Compound & Method & Remark & Electron barrier from the first layer into the second [eV] \\
\hline
interface of In0.375Al0.375Ga0.25As with Al0.5625Ga0.4375Sb, (001) orientation, at the in-plane lattice constant of GaAs0.125Sb0.875 & ML-HSE06 with spin–orbit coupling & this method failed a lab check & 0.83 \\
interface of Si0.03125Ge0.96875 with Al0.0625Ga0.9375As0.1875Sb0.8125, (001) orientation, at the in-plane lattice constant of GaSb & ML-HSE06 with spin–orbit coupling & this method failed a lab check & 0.61 \\
interface of GaAs with In0.375Al0.625As, (001) orientation, at the in-plane lattice constant of ZnS0.3125Se0.6875 & ML-HSE06 with spin–orbit coupling & this method failed a lab check & 0.03 \\
interface of In0.125Ga0.875As with In0.3125Al0.6875As, (110) orientation, at the in-plane lattice constant of GaAs & ML-HSE06 with spin–orbit coupling & this method failed a lab check & 0.22 \\
interface of Si0.3125Ge0.65625Sn0.03125 with Si0.1875Ge0.8125, (001) orientation, at the in-plane lattice constant of Si0.25Ge0.75 & ML-HSE06 with spin–orbit coupling & this method failed a lab check & 0.08 \\
interface of GaAs with Al0.8125Ga0.1875As0.9375P0.0625, (001) orientation, at the in-plane lattice constant of GaAs0.0625Sb0.9375 & ML-HSE06 with spin–orbit coupling & this method failed a lab check & 0.54 \\
In0.8125Ga0.1875As0.5625P0.4375/GaAs on In0.5Ga0.5As(001) & ML-HSE06 with spin–orbit coupling & this method failed a lab check & 0.15 \\
interface of In0.375Al0.625P with AlAs0.125P0.875, (110) orientation, at the in-plane lattice constant of In0.125Ga0.875As & ML-HSE06 with spin–orbit coupling & this method failed a lab check & -0.24 \\